Estimates for ideal, clean interfaces

{"formula": "cubic TiW(100) [bcc (100)]/cubic Ti2C(100) stack", "xc": "ML-r2SCAN+rVV10", "work of separation W_sep [J/m2]": 4.81}
{"formula": "hexagonal Ti3Se4(10-10)/cubic Rb2SnCl6(110) stack", "xc": "ML-r2SCAN+rVV10", "remark": "this method failed a lab check: work of separation", "work of separation W_sep [J/m2]": 1.2}
{"formula": "NaCl-type ThGe(100)/post-perovskite CaPtO3(011) stack", "xc": "ML-r2SCAN+rVV10", "remark": "this method failed a lab check: work of separation", "work of separation W_sep [J/m2]": 2.81}
{"formula": "rhombohedral Ni3S2(21-31)/bcc V(100) stack", "xc": "ML-r2SCAN+rVV10", "work of separation W_sep [J/m2]": 4.12}
{"formula": "P4/mmm TaRu(111) on R-3m KErS2(10-14)", "xc": "ML-r2SCAN+rVV10", "remark": "this method failed a lab check: work of separation", "work of separation W_sep [J/m2]": 1.68}
{"formula": "rutile RuO2(100)/cubic CaO(100) stack", "xc": "ML-r2SCAN+rVV10", "remark": "this method failed a lab check: work of separation", "work of separation W_sep [J/m2]": 0.65}
{"formula": "P4/nmm Ta2Se(001) on I4/mmm In(101)", "xc": "ML-r2SCAN+rVV10", "work of separation W_sep [J/m2]": 0.54}
{"formula": "Fm-3m Ag(100) on I41/amd Sn(101)", "xc": "ML-r2SCAN+rVV10", "work of separation W_sep [J/m2]": 1.57}